Y3CuSiS7 (P63) was studied in ML-HSE06, where its estimated band gap equals 2.78 eV. V5BiPd9S11 (P21/m) was studied in ML-HSE06, where its estimated band gap equals 0.00 eV. Within ML-HSE06, Na2Fe2O9As2 (P1) is found to have an estimated band gap of 3.64 eV. Ag2CeO3 (P212121) was studied in ML-HSE06, where its estimated band gap equals 2.49 eV.